These calculated values have been blurred a little, so none is exact

{"compound": "quartz (SiO2)", "space_group": "P3221", "system": "Zr at a Si site next to a vacancy on the Si site", "method": "approximate HSE06", "remark": "Zr_Si–v_Si(-2) can rearrange into a lower defect; Zr_Si–v_Si(-2) may not be converged; Zr_Si–v_Si(-4) can rearrange into a lower defect; Zr_Si–v_Si(-4) has rearranged away from the named sites; Zr_Si–v_Si(-4) may not be converged; Zr_Si–v_Si can rearrange into a lower defect", "position of the -2/-4 level above the VBM [eV]": 5.68}
{"compound": "ferroelectric orthorhombic HfO2", "system": "Ti on Hf's site next to a vacancy of O", "method": "approximate HSE06", "transition level above valence band (+2/+1) [eV]": 3.69}